Properties predicted by machine learning for possibly hypothetical materials (not first-principles results).

| Crystal | Symmetry | Method | Fröhlich coupling constant α for holes |
|---|---|---|---|
| hexagonal W$_2$Se$_3$S | P$\bar{6}$2c | ML-r²SCAN+rVV10 and r²SCAN | 0.014 |
| rhombohedral MgCN$_2$ (magnesium cyanamide) | R$\bar{3}$m | ML-DFT-r2SCAN | 3 |
| rhombohedral LiVO$_3$ (lithium metavanadate) | R3c | ML-DFT-r2SCAN | 3.0 |
| monoclinic As$_3$N$_5$ | C2/c | ML-DFT-r2SCAN | 2.1 |
| Tm$_2$CdS$_4$ thiospinel | - | ML-DFT-r2SCAN | 1.9 |
| triclinic Y$_2$SnO$_4$(CO$_3$) | P$\bar{1}$ | ML-DFT-r2SCAN | 8 |
| tetragonal Ag$_2$CdSiSe$_4$ | I$\bar{4}$2m | ML-r²SCAN+rVV10 and r²SCAN | 0.9 |
| monoclinic Ca$_5$SrO$_6$ | C2/m | ML-DFT-r2SCAN | 4 |
| Nd3CuSnSe7 | P63 | ML-r²SCAN+rVV10 and r²SCAN | 1.3 |
| triclinic BaSr$_4$Ca$_2$Np$_2$S$_{11}$ | P$\bar{1}$ | ML-r²SCAN+rVV10 and r²SCAN | 5 |
| BaLuInO₄ | P2₁/c, No. 14 | ML-DFT-r2SCAN | 4 |
| rhombohedral Cu$_3$BiO$_3$F$_3$ | R3 | ML-DFT-r2SCAN | 5 |
| rhombohedral CsRb$_3$Ag$_{12}$Te$_8$ | R$\bar{3}$ | ML-DFT-r2SCAN | 1.5 |
| beta-barium orthotitanate | - | ML-DFT-r2SCAN | 8 |
| rhombohedral Ba$_2$SeO | R$\bar{3}$m | ML-r²SCAN+rVV10 and r²SCAN | 4 |
| orthorhombic Ba$_2$GeS$_3$Br$_2$ | Pnma | ML-DFT-r2SCAN | 5 |
| monoclinic SrSc$_4$Si$_5$O$_{17}$ | P2$_1$/m | ML-r²SCAN+rVV10 and r²SCAN | 7 |
| tetragonal ScHfTaO$_6$ | P4$_2$/mmc | ML-DFT-r2SCAN | 3 |
| rhombohedral Ba$_3$AgSbO$_6$ | R$\bar{3}$c | ML-DFT-r2SCAN | 6 |
| tetragonal ZnAlGaSe$_4$ | I$\bar{4}$ | ML-r²SCAN+rVV10 and r²SCAN | 1.0 |
| tetragonal CdMnAl$_4$S$_8$ | P$\bar{4}$ | ML-r²SCAN+rVV10 and r²SCAN | 2.8 |
| Ba3Zr2AgTe2O14 | C2 | ML-DFT-r2SCAN | 6 |
| ZnIn2O4 | Fd-3m | ML-DFT-r2SCAN | 4 |
| monoclinic Mg$_2$Ge$_2$N$_3$P | C2 | ML-DFT-r2SCAN | 0.9 |